ML estimates for possibly hypothetical materials (not calculations).

formula & symmetry & functional & E_coh with spin-orbit coupling [eV per atom] \\
\hline
ZnAu3Pd12 & P4/mmm & ML-r2SCAN meta-GGA & 4.00 \\
Sr2MoAl & P4/mmm & ML-r2SCAN meta-GGA & 3.14 \\
Sn5Ga6La2Ba2 & I422 & ML-r2SCAN meta-GGA & 3.47 \\
ZrCd3S2Cl6 & P21/c & ML-r2SCAN+rVV10 & 3.41 \\
Bi3SnPt4Sr2 & P-4m2 & ML-r2SCAN+rVV10 & 4.11 \\
GaRhNiLaSb & P4/nmm & ML-r2SCAN meta-GGA & 4.58 \\
Pt3Ir3Sn6Co6Nb4Mn2 & P4mm & ML-r2SCAN meta-GGA & 5.01 \\
LaPb2NaSe4 & P2/m & ML-r2SCAN+rVV10 & 3.75 \\
Hf3Rh2CuSiAl2 & Amm2 & ML-r2SCAN meta-GGA & 5.75 \\
Pt2PbO6 & Pbcn & ML-r2SCAN meta-GGA & 3.97 \\
Sc8In4Ge3Au3 & P-421m & ML-r2SCAN meta-GGA & 4.26 \\
Sc4Mg3Bi & R-3m & ML-r2SCAN meta-GGA & 3.05 \\
Y6C3As2 & C2/m & ML-r2SCAN meta-GGA & 5.74 \\
ReNaH2Cl8 & P-1 & ML-r2SCAN+rVV10 & 3.01 \\
Bi2MnBa3O9 & P-3m1 & ML-r2SCAN meta-GGA & 4.65 \\
Hf7Sb2As2 & Imm2 & ML-r2SCAN meta-GGA & 5.53 \\
Zn2Rh3Si & Pmmm & ML-r2SCAN meta-GGA & 4.57 \\
SrNbWO6 & Amm2 & ML-r2SCAN meta-GGA & 6.48 \\
Ir2WV & Pmma & ML-r2SCAN meta-GGA & 6.69 \\
Ag6Al5La & Cmmm & ML-r2SCAN meta-GGA & 3.44 \\
ZrPtCuV & F-43m & ML-r2SCAN meta-GGA & 5.31 \\
Pt3CaP2 & C2/m & ML-r2SCAN meta-GGA & 4.94 \\
La2Se2O7 & Fd-3m & ML-r2SCAN meta-GGA & 5.08 \\
MgCaSr & I4mm & ML-r2SCAN meta-GGA & 1.95 \\